amorphous Ge39Sb24Se37 / ML-r2SCAN+rVV10 (remark: a learned potential made the glass) / density 5.18 g/cm³
Bi in R-3m, #166, dilute La impurity / ML-r2SCAN+rVV10 / heat of solution from its element -1.31 eV
Fm-3m BaF2(110) on I41/amd CaCrO4(100) / ML-r2SCAN+rVV10 with HSE06 band edges / valence offset (film less substrate) -1.18 eV
(001)-oriented Zr14As9P2 surface in Pmmm, #47 / ML-r²SCAN / work function 3.81 eV
Imma Zn2SnO4(001) [spinel (100)]/F-43m CdTe(111)B interface / ML-r2SCAN+rVV10 with HSE06 band edges / valence offset (film less substrate) -1.67 eV
SrB2O4 in Cc, #9 / ML-r²SCAN / bulk modulus 76 GPa
Ag2Ga2Se3S in C2, #5 / ML-r²SCAN / static dielectric constant 10.2
Sb(0001)/MgO(001) (rock salt type) interface / ML-r2SCAN+rVV10 with HSE06 band edges / electron barrier 4.48 eV
NiAs/InGaAs2(110) contact / ML-r2SCAN with HSE06 band edges (remark: this method failed a lab check) / electron barrier -0.02 eV
glassy (HfO2)0.918(Sc2O3)0.031(SiO2)0.052 / ML-r2SCAN+rVV10 (remark: a learned potential made the glass) / density 8.88 g/cm³
Sr2MgBiSb in Cmc21, #36, C substitutional on Sb / ML-HSE (remark: further charges may be stable) / transition level above valence band (0/-1) 0.51 eV
La4As2O3S6 in Iba2, #45, Sm substitutional on As / ML-HSE (remark: further charges may be stable; 4f levels left out) / transition level above valence band (+1/0) 0.58 eV
CoAl(110) on MgGa2O4(001) (spinel structure) / ML-r2SCAN+rVV10 with HSE06 band edges / electron barrier 1.36 eV
NdNiMg in P-62m, #189 / ML-r²SCAN / shear modulus 22.8 GPa
MgZnSSe in R3m, #160, missing Se atom / ML-DD-RSH-CAM (remark: further charges may be stable) / transition level above valence band (0/-1) 3.71 eV
Fm-3m LaBi(100) on P4mm BaTiO3(110) / ML-r2SCAN+rVV10 with HSE06 band edges (remark: this method failed a lab check) / electron barrier 0.03 eV
Y4S3 in R-3m, (0001) surface / ML-RPBE / adsorption energy of OH by RPBE -2.61 eV
C16H16FNO3 in P21 / ML-r2SCAN+rVV10 / bulk modulus 12.2 GPa
Cu8Sr in I4/mmm, #139 / ML-r²SCAN / predicted band gap 0.00 eV
NaAs6O15F in Amm2, #38 / ML-r²SCAN / electron effective mass 0.37 m_e
Na2CeTeO6 in R-3, #148 / ML-r²SCAN (remark: without LO-TO splitting) / highest zone-center phonon 763 cm-1
ScAl7N8 in Cm, #8, Mg substitutional on Al / ML-HSE (remark: further charges may be stable) / transition level above valence band (0/-1) 0.79 eV
glassy (Nb2O5)0.527(WO3)0.305(SiO2)0.168 / ML-r2SCAN+rVV10 (remark: a learned potential made the glass) / density 4.06 g/cm³
Cs2Ce2PaS6 in C2/m / ML-r²SCAN / electronic permittivity by r2SCAN 4.83